NbAg3Te2Se2 in Cmm2; ML-r²SCAN (remark: without LO-TO splitting); top zone-centre optical mode 272 1/cm
Sn4KSeBr7 in Pca21, V_Br center, defect formation energy minimized over growth conditions; ML-r2SCAN+rVV10 with HSE06 band edges (remark: further charges may be stable); defect formation energy with EF halfway between the VBM and CBM 0.78 eV
Au3Ni2Cs in P6/mmm, (11-21) facet; ML-r2SCAN+rVV10; workfunction 3.53 eV
La8Bi5Ge3S24 in Cm; ML-r2SCAN+rVV10; E_f -1.46 eV atom⁻¹
Ca2YSbO6 in R3; ML-r2SCAN, quasi-harmonic to first order; mean linear thermal expansion coefficient at room temperature from r2SCAN 6.9 ppm/°C
CdF2(111)/Cs2HgO2(001) heterostructure; ML-r2SCAN+rVV10 with HSE06 band edges; VBO (CdF2 − Cs2HgO2) -4.61 eV
Te in I41/amd, dilute Ni solute; ML-r²SCAN; solution enthalpy referenced to the pure solute element 0.08 eV
carbon in P63/mmc, Ag as a dilute alloying solute; ML-r2SCAN+rVV10; solution enthalpy referenced to the pure solute element 7.61 eV